{"formula": "Si3Ge(210) [diamond structure (310)] deposited on Mg3BN3(10-10)", "xc": "ML-r2SCAN+rVV10", "remark": "this method failed a lab check", "work per unit area to separate the interface into two free surfaces [J m-2]": 1.59}
{"formula": "BeTe(001) contacted by Ti5Sn3", "xc": "ML-r²SCAN", "interface energy E_int [J m-2]": 0.50}
{"formula": "AlGaAg2O4", "sg": "P-3m1", "case": "Ga-site Sn (Sn_Ga)", "xc": "ML-HSE06", "remark": "further charges may be stable", "donor level (+1/0) above E_v [eV]": 2.40}
{"formula": "largely disordered Sn electrode on ZrO2", "xc": "ML-r²SCAN", "remark": "a learned potential made the glass; this method failed a lab check", "EWF [eV]": 4.14}
{"formula": "GaNbMgBaO6", "sg": "P-31m", "xc": "ML-r2SCANh", "predicted E_gap [eV]": 4.81}
{"formula": "Al0.875In0.125As/AlSb0.1875As0.8125 heterojunction, coherently strained to (001)-oriented Al0.6875Ga0.3125As0.625Sb0.375", "xc": "ML-HSE06+SOC", "remark": "this method failed a lab check", "conduction band discontinuity ΔE_c (positive if higher in the second layer) [eV]": -0.03}
{"formula": "La8SiBi5", "sg": "I-4", "xc": "ML-r2SCAN+rVV10", "shear modulus of elasticity [GPa]": 26.4}
{"formula": "Sr5Rh2", "sg": "C2/c", "case": "(001) surface", "xc": "ML-r²SCAN", "work function [eV]": 2.53}
{"formula": "RuSe2(100) deposited on Hg2GeSe4(001)", "xc": "ML-r2SCAN+rVV10", "remark": "this method failed a lab check", "work per unit area to separate the interface into two free surfaces [J m-2]": 0.76}
{"formula": "InAg2Ge", "sg": "P2_1/m", "case": "(10-1) surface plane", "xc": "ML-RPBE", "RPBE E_ad(CH3) [eV]": 1.03}
{"formula": "Ga12CdK4Sb6As4", "sg": "I-43m", "case": "temperature: 300", "xc": "ML-r²SCAN", "r2SCAN-BTE orientationally averaged lattice thermal conductivity at room temperature in the isotopically pure limit [W/m·K]": 3.13}
{"formula": "ScAgS2", "sg": "R-3m", "case": "(10-11) surface plane", "xc": "ML-r²SCAN", "surface formation energy [J m-2]": 0.51}
{"formula": "Au4Zr4KCs7", "sg": "Fm-3m", "xc": "ML-HSE06", "predicted E_gap [eV]": 0.08}
{"formula": "Cr3Al3Si4B", "sg": "Pccn", "xc": "ML-r²SCAN", "shear modulus of elasticity [GPa]": 136}
{"formula": "Hf2Se", "sg": "P-1", "xc": "ML-r²SCAN", "predicted E_gap [eV]": 0.00}
{"formula": "Co5Si3", "sg": "P6_3/mcm", "case": "neutral Co-site vacancy (V_Co), Co-rich", "xc": "ML-r²SCAN", "defect formation energy [eV]": 0.69}
{"formula": "YNi2(110) contact to Sr2GeSe4(100), coincidence cell 2", "xc": "ML-r2SCAN+rVV10 with HSE06 band edges", "remark": "this method failed a lab check", "E_c − E_F at the interface [eV]": 0.46}
{"formula": "Be2Si2As3P", "sg": "C2", "case": "Be-site In (In_Be)", "xc": "ML-r2SCAN with HSE06 band edges", "remark": "further charges may be stable", "acceptor level (0/-1) above E_v [eV]": 1.91}
{"formula": "GeS2", "sg": "P-3m1", "xc": "ML-r2SCAN and r2SCAN+rVV10", "high-frequency dielectric constant": 7.97}
{"formula": "YSbO4", "sg": "I4_1/a", "case": "Y self-interstitial (Y_i), in the growth that favours it most", "xc": "ML-r2SCAN with HSE06 band edges", "remark": "further charges may be stable", "midgap formation energy [eV]": 4.04}
{"formula": "Cu3Sb4O6F6", "sg": "R3m", "xc": "ML-r2SCAN+U", "m_h* [mₑ]": 7.4}
{"formula": "AlSb0.75As0.25/Al0.625In0.375As heterojunction, coherently strained to (001)-oriented InP", "xc": "ML-HSE06+SOC", "remark": "this method failed a lab check", "valence band discontinuity ΔE_v (positive if higher in the first layer) [eV]": 0.56}
{"formula": "β-Ga0.75Al1.25O3/β-Al0.75In0.5Ga0.75O3 heterojunction, coherently strained to (001)-oriented β-Al1.25In0.5Ga0.25O3", "xc": "an ML model of a dielectric-dependent hybrid+SOC", "remark": "this method failed a lab check", "valence band discontinuity ΔE_v (positive if higher in the first layer) [eV]": -0.28}
{"formula": "amorphous Zn0.8Sc0.2O1.1 on 4H-SiC", "xc": "ML-r2SCAN with hybrid band edges", "remark": "a learned potential made the glass; this method failed a lab check", "conduction-edge offset (barrier for electrons) [eV]": -1.41}